Estimated by a model fitted to DFT

compound; space group; case; theory; binding energy of the +4 complex [eV]
HfSiO4; I41/amd; C on O's site next to Zn on Hf's site; ML-estimated HSE06; 4.5